Values estimated by a neural network (not simulated directly):

[ML-r²SCAN+rVV10 with HSE06 band edges] PdSb2(100) contact on cubic GeTe(111) (remark: this method failed a lab check): n-type SBH = 0.50 eV
[ML-r²SCAN+rVV10 with HSE06 band edges] P-3m1 Ta2C(0001) on Fm-3m PbS(100) (remark: this method failed a lab check): n-type SBH = 0.09 eV
[ML-r²SCAN+rVV10 with HSE06 band edges] Pm-3m ScAl3(100) on C2221 Y3TaO7(010) (remark: this method failed a lab check): n-type SBH = 1.06 eV
[ML-r²SCAN+rVV10 with HSE06 band edges] K(100) contact on SnF4(001) (remark: this method failed a lab check): n-type SBH = -0.13 eV
[ML-r²SCAN+rVV10 with HSE06 band edges] Ir2P(110) contact on CdF2(111) (remark: this method failed a lab check): n-type SBH = 0.72 eV
[ML-r²SCAN+rVV10 with HSE06 band edges] Fm-3m Ni(100) on I41/a ZrGeO4(001) (remark: this method failed a lab check): n-type SBH = 1.50 eV
[ML-r²SCAN+rVV10 with HSE06 band edges] I4/mmm In(110) on P-3m1 HfS2(0001) (remark: this method failed a lab check): n-type SBH = 0.26 eV
[ML-r²SCAN+rVV10 with HSE06 band edges] PrMg(100) contact on ZnO2H2(001) (remark: this method failed a lab check; 4f levels left out): n-type SBH = 0.46 eV
[ML-r²SCAN+rVV10 with HSE06 band edges] Dy(0001) contact on Ba4Sb2O(001) (remark: this method failed a lab check; 4f levels left out): n-type SBH = -0.16 eV
[ML-r²SCAN+rVV10 with HSE06 band edges] Cu(110) contact on CaAgAs(10-10) (remark: this method failed a lab check): n-type SBH = 0.09 eV
[ML-r²SCAN+rVV10 with HSE06 band edges] Pnma IrGe(001) on Cmc21 K2S3(100) (remark: this method failed a lab check): n-type SBH = 1.43 eV
[ML-r²SCAN+rVV10 with HSE06 band edges] Fm-3m Pd(100) on P63/mmc MoSe2(0001) (remark: this method failed a lab check): n-type SBH = 0.72 eV
[ML-r²SCAN+rVV10 with HSE06 band edges] V3Sn(111) contact on Zn2V2O7(021) (remark: this method failed a lab check): n-type SBH = 0.31 eV
[ML-r²SCAN+rVV10 with HSE06 band edges] LaTe(100) contact on BaWO4(001) (remark: this method failed a lab check): n-type SBH = 0.67 eV
[ML-r²SCAN+rVV10 with HSE06 band edges] YB2(11-20) contact on NaH(100) (remark: this method failed a lab check): n-type SBH = 1.52 eV
[ML-r²SCAN+rVV10 with HSE06 band edges] Au(110) contact on Ba2SnO4(001) (remark: this method failed a lab check): n-type SBH = 2.05 eV